Neural-network predictions for real and hypothetical materials.

We ran ML-r2SCAN+rVV10 with HSE06 band edges on MoSi2-type OsAl2(001) covered by triclinic In4Sn3O12(001), coincidence cell 2 and found that its hole barrier from In4Sn3O12 into OsAl2 is -2.9 eV.